Neither calculated nor measured, every value below is a machine-learned model's estimate of what the named method would find. Some random noise has been added.

[estimated r2SCAN] The relaxed work of separation (cost per unit area of detaching the film, with the impurity on the more favourable face) for a layer of Cu(001) on a substrate of N-ended tungsten carbide-type TaN(0001) with 0.12 ML of H sandwiched between them (remark: not checked against measurements) is 2.1 J/m².
For a defect pair in silicon with an extra H atom between lattice sites next to substitutional Br on the Si site, we find the estimated HSE06 pairing energy (isolated neutral defects minus neutral pair, positive if bound) to be about 2.00 eV.
For the neutral-pair binding energy (positive when the pair is more stable than its separate neutral parts) for a vacancy left by a missing O atom paired with one Na atom in an interstitial position at nearest-neighbour distance in HfZrO4, the estimated HSE06 value is 1.78 eV.
Estimated r2SCAN puts the segregation energy (energy change on moving the dopant from inside the semiconductor to its most stable interface site) for H at an interstitial site at the plane of contact between Ta2B and Si(111) (remark: an idealized interface) at -0.83 eV.
Using estimated HSE06, we find that the neutral-state binding energy for a complex of a single Co interstitial and substitutional Se on the F site at nearest-neighbour separation in fluorite CaF2 is 5.7 eV.
The binding energy (drop in energy from two distant neutral defects to one neutral pair) obtained with estimated HSE06 for a pair of adjacent defects in 4H-SiC comprising N substituting for C and the In-on-Si substitution is 3.9 eV.
For one Co atom in an interstitial position at the junction of VN (rock salt) and Si(110) (remark: an idealized interface), the estimated r2SCAN interface segregation energy is -1.00 eV.
Estimated r2SCAN puts the dopant segregation energy for an interface between VGe2 and SiGe(110) containing interstitial H (remark: an idealized interface) at -1.4 eV.
For a system consisting of the Pd(111)/HfO2(110) (polar orthorhombic hafnia structure) interface with P at 6.8 atoms per nm² (remark: not checked against measurements), the estimated r2SCAN work of separation is about 0.50 J/m2.
